A fitted model's guesses for real and hypothetical materials.

Crystal; Space group; Case; Functional; Remark; Defect formation energy at the valence band maximum (q = +2) [eV]
Ca1 La1 O5 Ta1; No. 15; Zr at the Ta position, under the most favorable growth conditions for the defect; ML-r²SCAN with HSE06 band edges; further charges may be stable; 0.21
Al1 Ba3 P3; No. 62; Al-on-P antisite defect, under the most favorable growth conditions for the defect; ML-r²SCAN with HSE06 band edges; further charges may be stable; 0.82
BaSi2; Pnma; Sb on Si's site, in the growth that favours it most; ML-r²SCAN with HSE06 band edges; further charges may be stable; 0.52
Sr2PdTeO6; I4/m; Sr on Pd's site, in the growth that favours it most; ML-r²SCAN with HSE06 band edges; further charges may be stable; 1.82
AlO; F-43m; Ge on O's site, in the growth that favours it most; ML-r²SCAN with HSE06 band edges; further charges may be stable; 2.42
Ba3 P2 Se8; No. 14; N at the Se position, under the most favorable growth conditions for the defect; ML-r²SCAN+rVV10 with HSE06 band edges; further charges may be stable; 2.64
Ga3 N1 O3; No. 166; Ga-on-N antisite defect, under the most favorable growth conditions for the defect; ML-r²SCAN with HSE06 band edges; further charges may be stable; 0.01
Hg2 S3 Zn1; No. 36; P at the S position, under the most favorable growth conditions for the defect; ML-r²SCAN with HSE06 band edges; further charges may be stable; 0.99
Ag1 Rb1 Se3 U1; No. 63; Ag vacancy defect, under the most favorable growth conditions for the defect; ML-r²SCAN+rVV10 with HSE06 band edges; further charges may be stable; 0.89
B1 Ga3 Se8 Zn2; No. 122; Ga interstitial, under the most favorable growth conditions for the defect; ML-r²SCAN+rVV10 with HSE06 band edges; further charges may be stable; 0.31
Sc2S3; Fddd; Al on Sc's site, in the growth that favours it most; ML-r²SCAN with HSE06 band edges; further charges may be stable; 0.81
ScP2S6; Fdd2; P vacancy, in the growth that favours it most; ML-r²SCAN+rVV10 with HSE06 band edges; further charges may be stable; 0.72
Al1 As1; No. 216; Sc at the Al position, under the most favorable growth conditions for the defect; ML-r²SCAN with HSE06 band edges; further charges may be stable; 2.37
Cd1 Hg1 Se2; No. 33; Se-on-Hg antisite defect, under the most favorable growth conditions for the defect; ML-r²SCAN+rVV10 with HSE06 band edges; further charges may be stable; 0.89
Al2 Ge1 Se1; No. 122; Se-on-Al antisite defect, under the most favorable growth conditions for the defect; ML-r²SCAN+rVV10 with HSE06 band edges; further charges may be stable; 2.85
N1 Sb1 Sn1 Zn1; No. 9; Sn vacancy defect, under the most favorable growth conditions for the defect; ML-r²SCAN+rVV10 with HSE06 band edges; further charges may be stable; 2.25